Estimates, from a fitted model

Columns: ML-estimated highest optical mode frequency [cm⁻¹]; ML-estimated Young's modulus E [GPa]
Sm2Ho3TaFe2O13 | 745, 191
NiFSe | 380, 91
Y0.992V0.01Bi0.008As0.99O4 | 886, 153
B0.96Si0.04 | 1153, 377
Ba2FeNbS6 | 418, 60
Cmcm CaIr0.2Pt0.8O3 | 678, 172
PtGeP2 | 417, 166
K2NaIn0.99Ce0.01F6 | 529, 55
SrCu3Ir4O12 | 672, 178
Sr0.8Ca0.2CuO2 | 596, 152
MgAlGe | 309, 73
K2La2Mo3O10 | 749, 164
LiIr2Se6H3 | 1168, 51
Pt0.99Pd0.01 | 193, 165
YbGa3B4O12 | 1339, 215
P4/mmm Rb2PdBr4 | 241, 16.0